All results below come from a machine-learned surrogate that estimates what the named method would give; none is a calculation or measurement. Some random noise has been added.

Question: For rutile-structured TiO2(100) covered first with 7.4 Mn atoms per square nanometre and then with Os(0001) (remark: not checked against measurements), what is the work of adhesion (energy per area to part the interface into relaxed surfaces, leaving the impurity where the energy is lower) in ML-DFT (r2SCAN)? Answer: 1.85 J/m².
Using ML-DFT (r2SCAN), we find that the relaxed work of separation for B-terminated ZrB2(0001) coated with Ru(0001), with Al at 3.8 atoms per nm² at the boundary (remark: not checked against measurements) is about 2.20 J/m².
Q: What is the ML-r2SCAN+rVV10 interfacial work of separation for Al3Sc(111) on Zr-terminated ZrB2(0001) with 2.7 C atoms per square nanometre where the two meet (remark: this method has passed no lab check, and failed one on pairs that react)? A: 3.92 J/m².
When Pd(001) deposited over Cr at 2/3 monolayer coverage on MgO(110) (remark: this method failed a lab check: a work of adhesion's change between two substrates) is treated with ML-r2SCAN+rVV10, the separation energy per unit area (after relaxation, impurity kept on the side that minimizes the energy) is 2.8 J/m².
Using ML-DFT (r2SCAN), we find that the relaxed interfacial work of separation for an overlayer of In(101) on LiNbO3(11-20) with 4.9e14 H atoms per square centimetre at the buried interface (remark: not checked against measurements) is about 0.46 J/m².
If ML-r2SCAN+rVV10 is used for the Sb(0001)-on-baddeleyite-structured HfO2(-111) interface carrying 1.4e15 Al atoms per square centimetre (remark: this method failed a lab check: a work of adhesion's change between two substrates), the resulting work of separation (relaxed, with the impurity staying on whichever surface gives the lower energy) is 1.0 J/m².
The short answer is that the ML-r2SCAN+rVV10 interfacial work of separation (both surfaces relaxed, impurity retained by the one that binds it more strongly) for Sn(100)/RuSi(110) with Cr at a coverage of 0.94 ML between film and substrate (remark: this method has passed no lab check, and failed one on pairs that react) is about 3.3 J/m².
When the Sn(100)/LiTaO3(10-10) boundary decorated with a sheet density of 7.8e14 B atoms per cm² (remark: not checked against measurements) is treated with ML-DFT (r2SCAN), the work of separation after relaxation is about 0.37 J/m².
For Cu(111) in contact with Ti-terminated Ti2SC(0001) across an interface containing S at 4.8 atoms per nm² (remark: this method has passed no lab check, and failed one on pairs that react), the ML-r2SCAN+rVV10 relaxed separation work (lower of the values for leaving the impurity on the film or on the substrate) is 1.23 J/m².
We consider the La(111)/CaF2(110) interface after the addition of H at an areal density of 8.0 nm^-2 (remark: this method failed a lab check: a work of adhesion's change between two substrates), for which the ML-r2SCAN+rVV10 relaxed film-substrate work of separation is 0.8 J/m².
